Formula & Symmetry & Case & Theory & Remark & Result \\
\hline
C$_{28}$H$_{32}$N$_6$ (010) surface & P$\bar{1}$ & - & ML-r2SCAN+rVV10 & - & surface energy 0.10 J/m2 \\
amorphous Nb56B27Ge17 oxide & - & - & ML-r2SCAN with HSE06's shift & a learned potential made the glass; this method failed a lab check & predicted Tauc gap 4.39 eV \\
VZn$_2$O$_3$ (10$\bar{1}$2) surface & P$\bar{3}$m1 & - & ML-RPBE & - & adsorption energy of OH by RPBE -0.79 eV \\
Al$_2$Rb$_3$As$_3$ & P2$_1$/m & Ba dopant on a Rb site, in the growth limit that most favours this defect & ML-r2SCAN+rVV10 with HSE06 band edges & further charges may be stable & formation energy with Fermi level in mid gap 0.43 eV \\
TiAu$_7$Te$_{24}$S$_{48}$ & Pmmm & - & ML-r2SCAN+rVV10 & - & bulk modulus 24.7 GPa \\
Mg$_2$Ge (111) on a BaS$_3$ (101) substrate & - & - & ML-r2SCAN+rVV10 & this method failed a lab check & work of separation 0.86 J/m² \\
ScNiSb (100)/rhombohedral InSe (0001) interface & - & - & ML-r2SCAN+rVV10 with HSE06 band edges & - & valence offset (film less substrate) 1.05 eV \\
SnCa$_4$N$_4$ & P2$_1$/c & native Ca interstitial & ML-r2SCAN with HSE06 band edges & further charges may be stable & transition level above valence band (+1/0) 1.99 eV \\
melt-quenched amorphous magnesium-aluminum-phosphorus (77 at.% Mg, 15 at.% Al and 8 at.% P) & - & - & ML-r²SCAN & a learned potential made the glass & formation energy -0.08 eV/atom \\
Ag$_6$O$_{12}$Mo & F$\bar{4}$3m & - & ML-r²SCAN & - & energy of formation -0.39 eV/atom \\
Mg4Se3S & Pmn21 & P on S's site & ML-HSE06 & further charges may be stable & transition level above valence band (0/-1) 1.58 eV \\
Zn$_4$Mg$_5$Ge$_4$O$_{17}$ (11$\bar{2}$0) surface & P3m1 & - & ML-r²SCAN & - & surface energy 1.44 J/m2 \\